Calculated results with some random noise added

4H-SiC, V_C-V_Si complex | approximate HSE06 | position of the 0/-1 level above the VBM: 1.98 eV
alpha-Al2O3 (R-3c), nearest-neighbor pair of Ca substituting for Al and C at an Al site | approximate HSE06 | position of the 0/-1 level above the VBM: 5.24 eV
Hf0.5Zr0.5O2 in hafnia's polar orthorhombic form, with Hf and Zr in alternate (001) planes, C-on-O substitution and Si on the Hf sublattice side by side | approximate HSE06 | energy of the +2/+1 transition above the valence band top: 3.9 eV
monoclinic HfO2, Nb at a site normally held by Hf next to Ca substituting for Hf | approximate HSE06 | transition level above valence band (-2/-3): 4.82 eV